According to ML-r2SCAN meta-GGA, amorphous Si69B17Mg9Al5 oxide (remark: a learned potential made the glass) has a static relative permittivity of 4.27.
According to ML-r2SCAN+rVV10, K5AgAs2 [P63/mmc] has a m$_e$* of 0.243 m₀.
At the ML-HSE06 hybrid DFT level, the (100) surface plane of Li$_2$B$_{12}$H$_{12}$ [C2/c] (from the bulk band edges) shows an ionisation energy of 8.07 eV.
At the ML-r2SCAN with HSE06 band edges level, an indium-on-arsenic antisite defect in Al$_2$InAs$_3$ [P-4m2] (remark: further charges may be stable) shows a (0/−) level relative to the valence band maximum of 1.03 eV.
At the ML model of a dielectric-dependent hybrid + spin-orbit coupling level, the strontium stannate/CaGe$_{0.25}$Sn$_{0.75}$O$_3$ heterojunction grown on LaAlO$_3$(001) (remark: this method failed a lab check) shows a valence-band offset (SrSnO$_3$ minus CaSn$_{0.75}$Ge$_{0.25}$O$_3$) of -0.05 eV.
According to ML-r2SCAN meta-GGA, Nb6Al3Ga4Ni17 [Pm-3] has a bulk modulus of 202 GPa.
At the ML-r2SCAN meta-GGA level, CaGa₇NbP₃Sb₈(100) [F4̄3m] (from the bulk band edges) shows an ionisation energy of 4.51 eV.
At the ML-r2SCAN with HSE06 band edges level, a nitrogen atom occupying a sulfur lattice site in InCuS$_2$ [P-4m2] (remark: further charges may be stable) shows a (0/−) level relative to the valence band maximum of 0.41 eV.
According to ML-r2SCAN meta-GGA, GaZnIr$_2$Sc$_4$ [R-3m] has an estimated electronic band gap of 0.00 eV.
At the ML-r2SCAN meta-GGA level, the (110) surface plane of CH$_3$CeO$_7$S [P4$_3$] shows an ionisation energy of 4.95 eV.
According to ML-HSE06 hybrid DFT, the (0001) surface of MgO [P63/m] (from the bulk band edges) has an ionisation energy of 6.78 eV.
At the ML-HSE06 + spin-orbit coupling level, MgS0.375Se0.625/Al0.125Ga0.875As0.5625Sb0.4375 on Hg0.375Mg0.625S(001) (remark: this method failed a lab check) shows a valence-band offset (MgS$_{0.375}$Se$_{0.625}$ minus Al$_{0.125}$Ga$_{0.875}$As$_{0.5625}$Sb$_{0.4375}$) of -2.34 eV.
At the ML-r2SCAN+rVV10 level, amorphous Si69Zn21Ca10 oxynitride with 47% N (remark: a learned potential made the glass) shows a modulus of elasticity in tension of 128 GPa.
At the ML-DFT (PBEsol) level, BiPt$_8$La$_3$ [P-42$_1$m] shows a ΔE$_f$ of -0.88 eV atom⁻¹.
At the ML-r2SCAN meta-GGA level, Ag$_4$MgZr$_5$ [P4/mmm] shows a ΔE$_f$ of -0.04 eV atom⁻¹.
At the ML-r2SCAN+U+rVV10 level, Sn$_2$NiMnCl$_8$ [P2$_1$/m] shows a hole effective mass of 2.18 m₀.
At the ML-HSE06 hybrid DFT level, a bromine atom occupying a selenium lattice site in BeHgSe$_2$ [I-42d] (remark: further charges may be stable) shows a (+/0) level relative to the valence band maximum of 1.89 eV.
At the ML-r2SCAN meta-GGA level, FrY(PbO3)2 [C2/c] shows a ΔE$_f$ of -1.77 eV atom⁻¹.
According to ML-r2SCAN meta-GGA, LaY4ZrAg2Rh2 [P1] has a rigidity modulus of 23.0 GPa.
According to ML-r2SCAN+rVV10, hexagonal niobium disilicide (10-10) on a CsCl-type HoHg(100) substrate (remark: this method failed a lab check) has a work of separation of 3.47 J/m².
At the ML-r2SCAN+rVV10 level, non-crystalline Sb–Te–S (40 at.% Sb, 19 at.% Te and 41 at.% S) (remark: a learned potential made the glass) shows a mass density (ρ) of 4.73 g cm⁻³.
At the ML-HSE06 hybrid DFT level, HgCd$_2$Mg$_2$BaSe$_6$ [Cmcm] shows an estimated electronic band gap of 1.94 eV.
At the ML-r2SCAN+U level, NiGeS$_3$ [Pmma] shows a bulk modulus of 25.9 GPa.
At the ML-r2SCAN+rVV10 level, La2NiSnS6 [P-1] shows a bulk modulus of 73 GPa.